As1 Ce1 N1 Zn1 (space group R$\bar{3}$m)
functional: ML-r2SCAN shifted to the HSE06 gap
direct optical absorption coefficient α at λ = 589 nm: 43 per μm

RbAlGeO4 (space group Imm2)
functional: ML-r2SCAN shifted to the HSE06 gap
direct optical absorption coefficient α at λ = 589 nm: 0 per μm

F4 H2 K1 Mg2 Na1 (space group Cmmm)
functional: ML-r2SCAN+rVV10 shifted to the HSE06 gap
direct optical absorption coefficient α at λ = 589 nm: 0 per μm

Si9H9N3O5 (space group P-1)
functional: ML-r2SCAN+rVV10 shifted to the HSE06 gap
direct optical absorption coefficient α at λ = 589 nm: 0 per μm

Bi3 Te6 Y1 (space group P2$_1$/m)
functional: ML-r2SCAN+rVV10 shifted to the HSE06 gap
direct optical absorption coefficient α at λ = 589 nm: 41 per μm

Cu3 Mo1 O6 Y2 (space group C2/m)
functional: ML-r2SCAN+U shifted to the HSE06 gap
direct optical absorption coefficient α at λ = 589 nm: 0 per μm

Ta3Tl3ZnTeO13 (space group P21/m)
functional: ML-r2SCAN shifted to the HSE06 gap
direct optical absorption coefficient α at λ = 589 nm: 0 per μm

Bi1 Cr1 O3 (space group R$\bar{3}$c)
functional: ML-r2SCAN+U shifted to the HSE06 gap
direct optical absorption coefficient α at λ = 589 nm: 0 per μm

O4 Sn1 Ti1 (space group Cm)
functional: ML-r2SCAN shifted to the HSE06 gap
direct optical absorption coefficient α at λ = 589 nm: 0 per μm

As6 K15 Li2 Na1 (space group Pbcm)
functional: ML-r2SCAN+rVV10 shifted to the HSE06 gap
direct optical absorption coefficient α at λ = 589 nm: 12 per μm

Ag2 Be1 S4 Sn1 (space group I$\bar{4}$)
functional: ML-r2SCAN+rVV10 shifted to the HSE06 gap
direct optical absorption coefficient α at λ = 589 nm: 1 per μm

RbLiBiBr5 (space group R3)
functional: ML-r2SCAN+rVV10 shifted to the HSE06 gap
direct optical absorption coefficient α at λ = 589 nm: 0 per μm

Ge2 K1 Li1 Na2 O24 Si8 Ti2 (space group Cc)
functional: ML-r2SCAN+U shifted to the HSE06 gap
direct optical absorption coefficient α at λ = 589 nm: 0 per μm

F8 Li2 Pu1 Sr1 (space group I$\bar{4}$m2)
functional: ML-r2SCAN shifted to the HSE06 gap
direct optical absorption coefficient α at λ = 589 nm: 0 per μm

Au4 La1 Na9 S12 (space group C2)
functional: ML-r2SCAN shifted to the HSE06 gap
direct optical absorption coefficient α at λ = 589 nm: 0 per μm

Ac1 K2 Sc1 Se4 (space group P2/m)
functional: ML-r2SCAN shifted to the HSE06 gap + SOC
direct optical absorption coefficient α at λ = 589 nm: 0 per μm

C$_{10}$H$_{10}$Mn$_3$N$_4$O$_{12}$ (space group P4/nmm)
functional: ML-r2SCAN+rVV10 shifted to the HSE06 gap
direct optical absorption coefficient α at λ = 589 nm: 0 per μm

Fe3 Mo3 Re1 S9 Se2 (space group I4/mcm)
functional: ML-r2SCAN+rVV10 shifted to the HSE06 gap
direct optical absorption coefficient α at λ = 589 nm: 20 per μm

Ca1 Cr3 Li4 O12 (space group I$\bar{4}$2d)
functional: ML-r2SCAN shifted to the HSE06 gap
direct optical absorption coefficient α at λ = 589 nm: 0 per μm

AgCoF6 (space group P-1)
functional: ML-r2SCAN shifted to the HSE06 gap
direct optical absorption coefficient α at λ = 589 nm: 0 per μm

C10H22O2Sn (space group P-1)
functional: ML-r2SCAN+rVV10 shifted to the HSE06 gap
direct optical absorption coefficient α at λ = 589 nm: 0 per μm

Cl2 Gd2 Ge1 (space group P6$_3$cm)
functional: ML-r2SCAN+rVV10 shifted to the HSE06 gap
direct optical absorption coefficient α at λ = 589 nm: 24 per μm

Cs1 H2 I1 S1 (space group Pmma)
functional: ML-r2SCAN+rVV10 shifted to the HSE06 gap
direct optical absorption coefficient α at λ = 589 nm: 0 per μm

Br2 Cd1 S1 Sn1 (space group R3)
functional: ML-r2SCAN+rVV10 shifted to the HSE06 gap
direct optical absorption coefficient α at λ = 589 nm: 0 per μm